Surrogate-model predictions

ML-r2SCAN+rVV10 run on Cu₃Au (111)/Li₃PO₄ (110) interface (remark: this method failed a lab check: a work of adhesion's change between two substrates) finished: interface separation energy = 0.57 J/m^2
ML-r2SCAN+rVV10 run on Y (0001)/CaWO₄ (001) interface (remark: this method failed a lab check: a work of adhesion's change between two substrates) finished: interface separation energy = 1.75 J/m^2
ML-r2SCAN+rVV10 run on P63/mmc NbSe2(0001) on I-42d AgAlS2(103) (remark: this method failed a lab check: work of separation) finished: work of separation per unit area = 0.29 J/m^2
ML-r2SCAN+rVV10 run on hexagonal Ta₅N₆ (0001) on top of cubic PtSn₂ (110) finished: work of separation per unit area = 2.33 J/m^2
ML-r2SCAN+rVV10 run on orthorhombic PtGe (001) on top of orthorhombic Cr₃C₂ (100) finished: work of separation per unit area = 3.09 J/m^2
ML-r2SCAN+rVV10 run on CuPd (110)/Y-ended YB₂ (0001) interface (remark: this method has passed no lab check, and failed one on pairs that react) finished: interface separation energy = 3.64 J/m^2
ML-r2SCAN+rVV10 run on Fd-3m TiW(100) [bcc (100)] on Fm-3m Ni(100) finished: work of separation per unit area = 4.72 J/m^2
ML-r2SCAN+rVV10 run on rhombohedral HgIn (01-12) on top of tetragonal PbTiO₃ (210) (remark: this method failed a lab check: work of separation) finished: work of separation per unit area = 0.86 J/m^2
ML-r2SCAN+rVV10 run on Au (111)/ZnTiO₃ (0001) interface (remark: this method failed a lab check: a work of adhesion's change between two substrates) finished: interface separation energy = 0.91 J/m^2
ML-r2SCAN+rVV10 run on Sc(0001) on LiTaO3(11−20) (lithium niobate structure) (remark: this method failed a lab check: a work of adhesion's change between two substrates) finished: interface separation energy = 2.61 J/m^2
ML-r2SCAN+rVV10 run on P4/nmm BiOCl(001) on P-3m1 CaMg2Sb2(0001) finished: work of separation per unit area = 0.48 J/m^2
ML-r2SCAN+rVV10 run on cubic Ir (111) on top of rhombohedral GeSb₂Te₄ (0001) (remark: this method failed a lab check: work of separation) finished: work of separation per unit area = 1.75 J/m^2
ML-r2SCAN+rVV10 run on cubic GaSb (110) on top of rhombohedral Ba₂PCl (10-14) finished: work of separation per unit area = 0.59 J/m^2
ML-r2SCAN+rVV10 run on Pm-3m TbZn(111) on Fm-3m HfC(100) finished: work of separation per unit area = 2.19 J/m^2
ML-r2SCAN+rVV10 run on orthorhombic Ag₂BaSnS₄ (001) on top of tetragonal Sr₄As₂O (001) finished: work of separation per unit area = 0.83 J/m^2
ML-r2SCAN+rVV10 run on I4/mcm Cr5B3(001) on Fm-3m CaO(100) (remark: this method failed a lab check: work of separation) finished: work of separation per unit area = 1.36 J/m^2